These calculated values have been blurred a little, so none is exact.

Checked the approximate r²SCAN relative energy of the most stable configuration found at 5.68 Å separation (q = -2, closest pair set to zero) for the B_Ge–Ga_Ge pair in Ge and got about 0.02 eV.
What does approximate r²SCAN give for the relative energy of the most stable configuration found at 4.77 Å separation (q = 0, closest pair set to zero) of the F_O–Sc_Hf pair in ZrHfO4 (No. 7, long-range-ordered alloy)? about 0.1 eV.
This section concerns the F_O–Y_Zr pair in ZrHfO4 (No. 7, long-range-ordered alloy), whose relative energy of the most stable configuration found at 4.75 Å separation (q = 0, closest pair set to zero) in approximate r²SCAN is 0.06 eV.
Result for the Sc_Hf–V_O pair in baddeleyite-type HfO2, approximate r²SCAN level, relative energy of the most stable configuration found at 4.28 Å separation (q = +1, closest pair set to zero): about 0.6 eV.
In approximate r²SCAN, the relative energy of the most stable configuration found at 5.06 Å separation (q = +1, closest pair set to zero) associated with the Cl_S–Mo_W pair in 2H-WS2 (No. 194) is 0.15 eV.
Our approximate r²SCAN estimate of the relative energy of the most stable configuration found at 3.56 Å separation (q = -1, closest pair set to zero) for the As_C–Mg_C pair in C (No. 227) is about 0.81 eV.
The predicted relative energy of the most stable configuration found at 4.9 Å separation (q = 0, closest pair set to zero) for the Mg_In–Se_P pair in InP, using approximate r²SCAN, is about 0.1 eV.
For a system consisting of the O_N–V_N pair in GaN, the approximate r²SCAN relative energy of the most stable configuration found at 4.5 Å separation (q = +4, closest pair set to zero) is -0.42 eV.
The table lists the approximate r²SCAN relative energy of the most stable configuration found at 3.61 Å separation (q = 0, closest pair set to zero) for the N_C–Sc_Si pair in 4H-SiC (No. 186) as 1.14 eV.
The approximate r²SCAN value of the relative energy of the most stable configuration found at 3.74 Å separation (q = +2, closest pair set to zero) for Cd on Ga's site next to a vacancy of N in wurtzite GaN (P63mc) is 1.00 eV.
With the approximate r²SCAN functional, the relative energy of the most stable configuration found at 3.85 Å separation (q = +1, closest pair set to zero) for the N_Si–Sn_Si pair in Si works out to about 0.54 eV.
